- Sr$_{2}$TmTaO$_{6}$ in P2$_{1}$/c, neutral missing Tm atom (VTm), thulium chemical potential at its upper limit: ML-r²SCAN ΔE$_{f}$ 14.2 eV
- Tl$_{4}$Te$_{3}$Se in I4/mcm, neutral missing Te atom (VTe), tellurium chemical potential at its upper limit: ML-r2SCAN+rVV10 ΔE$_{f}$ 0.9 eV
- Gd$_{2}$W$_{3}$O$_{12}$ in C2/c, neutral missing O atom (VO), oxygen chemical potential at its upper limit: ML-r²SCAN ΔE$_{f}$ 5.0 eV
- Ti$_{2}$HfSe in P4/mmm, neutral missing Se atom (VSe), selenium chemical potential at its upper limit: ML-r2SCAN+rVV10 ΔE$_{f}$ 4.1 eV